Al2Ca3P4 [Pnnm, no. 58] / ML-r2SCAN meta-GGA / total infrared absorption intensity 5395 km/mol
Os16H12Cl2CoP8 [P-1] / ML-r²SCAN+rVV10 and HSE06 / total infrared absorption intensity 8835 km/mol
As2ZnSiTe2S2 [Fmm2, no. 42] / ML-r2SCAN meta-GGA / total infrared absorption intensity 2572 km/mol
W4Lu2O15 [P21/c, no. 14] / ML-r²SCAN and HSE06 / total infrared absorption intensity 16419 km/mol
SnScF7 [P21, no. 4] / ML-r2SCAN meta-GGA / total infrared absorption intensity 3228 km/mol
Ba3Tc2TiO9 [Amm2] / ML-r2SCAN meta-GGA / total infrared absorption intensity 23488 km/mol
strontium magnesium disilicate [P-421m, no. 113] / ML-r2SCAN meta-GGA / total infrared absorption intensity 7034 km/mol
ZnC2O2In2H6I2 [P-1, no. 2] / ML-r²SCAN+rVV10 and r²SCAN / total infrared absorption intensity 2482 km/mol